## K3LaW3C3O18 (space group Ama2, orthorhombic)
ML-r2SCAN shifted to the HSE06 gap results
refractive index along the c axis at 589 nm: 1.82

## SbInMnF6 (space group Pmn21), at 300 K
ML-r2SCAN+U results
lattice thermal conductivity (kL): 0.61 W/(m·K)

## Ba4Ir4O11 (space group P4/mmm)
ML-DFT-r2SCAN results
Im ε_inter at ħω = 3 eV: 2.43

## BiGaHf2Ti4O16 (space group P2/c, monoclinic)
ML-r2SCAN shifted to the HSE06 gap results
refractive index at 589 nm: 2.35

## Li6La3BiTeAs2Se8 (space group P2/m, monoclinic)
ML-r2SCAN shifted to the HSE06 gap results
estimated absorption threshold measured from the band-gap energy: 0.548 eV

## NiWBi2O7 (space group P1, triclinic)
ML-r2SCAN+U results
largest atom-resolved magnetic moment: 1.66 μ_B

## Ru(0001) in contact with tugarinovite-structured MoO2(100)
ML-r2SCAN+rVV10 results
vertical distance across the interface: 1.86 Å

## BaMg2Fe2H12 (space group P-3m1, trigonal)
ML-DFT-r2SCAN results
transverse speed of sound: 3.52 km/s

## Rb3Bi2(SbO4)3 (space group C2/c, monoclinic)
ML-DFT-r2SCAN results
E_coh per atom: 4.05 eV per atom

## Ra9Ca3Bi4Sb12 (space group Fdd2, orthorhombic)
ML-r2SCAN and r2SCAN+rVV10 results
refractive index (RI): 3.36

## CaBiPo2 (space group R-3m)
ML-r2SCAN+rVV10 results
specific heat at constant volume at 298 K: 0.151 kJ/(kg K)

## Nd2ThS5 (space group Pnma, orthorhombic)
ML-DFT-r2SCAN results
formation enthalpy with spin-orbit coupling: -2.38 eV per atom

## Na2PdS2 (space group P21, monoclinic)
ML-DFT-r2SCAN results
phonon free energy Fph(100 K): 29.8 meV atom⁻¹

## RbAtCl4 (space group I4/mcm)
ML-r2SCAN+rVV10 results
VB1–VB2 splitting: 0.001 eV

## MgNi3Ge2 (space group P6/mmm, hexagonal)
ML-DFT-r2SCAN results
saturation magnetization: 0.038 T

## HfRhZn (space group Immm)
ML-DFT-r2SCAN results
formation enthalpy with spin-orbit coupling: -0.69 eV per atom